ML estimates for possibly hypothetical materials

an ML model of a dielectric-dependent hybrid + spin-orbit coupling predicts that the junction between β-AlIn₀.₂₅Ga₀.₇₅O₃ and β-Al₁.₅Ga₀.₅O₃ (substrate: β-Ga₂O₃(010)) (remark: this method failed a lab check) has a valence-band offset (β-AlIn₀.₂₅Ga₀.₇₅O₃ minus β-Al₁.₅Ga₀.₅O₃) of 0.0 eV.

ML-HSE06 + spin-orbit coupling predicts that the junction between GaSb and In₀.₉₃₇₅Al₀.₀₆₂₅As (substrate: In₀.₁₂₅Al₀.₈₇₅Sb(001)) (remark: this method failed a lab check) has a conduction-band offset (In₀.₉₃₇₅Al₀.₀₆₂₅As minus GaSb) of -0.7 eV.

ML-r2SCAN gives the (101̄1) face of CeHf₃Zr₄O₁₆ in P3m1, no. 156 (from the bulk band edges) an ionisation energy of 7.1 eV.

an ML model of a dielectric-dependent hybrid + spin-orbit coupling gives the junction between NaTaO₃ and Ba₀.₅Sr₀.₅TiO₃ (substrate: LaScO₃(001)) (remark: this method failed a lab check) a conduction-band offset (Ba₀.₅Sr₀.₅TiO₃ minus NaTaO₃) of -0.4 eV.

ML-r2SCAN gives CuAu₂PS₄ in P1, no. 1 an electronic part of the relative permittivity (εel) of 8.

ML-PBEsol predicts that MnSn in P6/mmm has a room-temperature resistivity of 50 micro-ohm cm.

ML-r2SCAN+rVV10 predicts that a Sb(0001)/ReB₂(112̄0) (rhenium diboride type) stack (remark: this method failed a lab check) has an interface separation energy of 1.8 J m-2.

ML-HSE06 predicts that the (2 1 0) face of Cu₃VTe₄ in P4̄3m, no. 215 (from the bulk band edges) has an ionisation energy of 4.8 eV.

ML-r2SCAN+rVV10 predicts that amorphous Si62Ge38 oxide (remark: a learned potential made the glass) has a volumetric mass density of 2.8 g/cc.

ML-r2SCAN+rVV10 gives a neutral sulfur vacancy (V_S) in AuNbS₃ in Cmcm, no. 63 (S-rich limit) an E_f of 1.3 eV.

ML-r2SCAN gives an isolated Sr solute atom in Ir in Fm3̄m, no. 225 a solution energy relative to the elemental solute of 3.5 eV.

ML-r2SCAN predicts that LaCu₂GeSb in P4/nmm, no. 129 has a B0 of 91 GPa.

an ML model of the study of adsorption in HSE06 (starting from r2SCAN's structures) gives the (0 1 0) face of CaPdSi₂ in Cmcm, no. 63 a H adsorption energy (HSE06) of -0.3 eV.

ML-r2SCAN gives Mn₂GaTc₂ in Cmmm, no. 65 a room-temperature resistivity of 39 micro-ohm cm.

ML-r2SCAN+rVV10 predicts that the tetragonal NbPd₃(001)/orthorhombic PtF₄(100) interface (remark: this method failed a lab check) has a work of separation per unit area of 4.8 J m-2.

ML-r2SCAN predicts that BaBPdRh₂ in I4̄m2, no. 119 has an unscreened plasma frequency of 3.5 eV.

ML-r2SCAN gives a neutral calcium vacancy (V_Ca) in Ca₂Co₁₂N₇ in P6̄, no. 174 (Ca-rich limit) an E_f of 3.2 eV.

ML-r2SCAN, quasi-harmonic to first order gives Rh2B in I4/mcm a mean linear thermal expansion coefficient at 300 K from r2SCAN of 9 ppm/°C.

ML-r2SCAN+rVV10 gives the tetragonal Ca₂ZnN₂(001)/tetragonal InGaAs₂(100) [zincblende (110)] interface (remark: this method failed a lab check) a work of separation per unit area of 0.7 J m-2.

ML-r2SCAN predicts that ScCuNi₂Ge₉ in I4̄3m, no. 217 has a B0 of 97 GPa.

an ML model of the study of adsorption in HSE06 (starting from r2SCAN's structures) predicts that the (0001) surface of YNi in R-3m has an adsorption energy E_ads of OH calculated with the HSE06 hybrid functional of -2.3 eV.

ML-r2SCAN predicts that Lu₀.₆₃Na₀.₃₇O₁.₁₃ glass (remark: a learned potential made the glass) has an εs of 13.

ML-r2SCAN+rVV10 predicts that Mg₅Bi₃Al in I4/mcm, no. 140 has an elastic shear modulus of 15 GPa.

ML-r2SCAN+rVV10 gives the (1 0 2̄) face of InSbS₄ in P2/m, no. 10 (from the bulk band edges) an ionisation energy of 6.4 eV.